Estimates, from a fitted model

For each compound: ML-estimated phonon thermal conductivity [W/(m K)]; ML-estimated total thermal conductivity [W/(m K)]
Bi11Sn3Sb3Te24 is 0.62 0.69
CrAg0.98Cu0.02Se2 is 0.52 0.51
CoFeS2 is 8.5 5.1
NiSn0.8Ge0.2P2 is 6.2 14
PrZr0.76Sc0.19Sb is 4.38 6.0
Cu0.47Ag0.53InTe2 is 1.97 1.8
Co4Bi8.71Sn3.29 is 1.44 8
Cu0.48Ag0.52YbTe2 is 0.89 0.8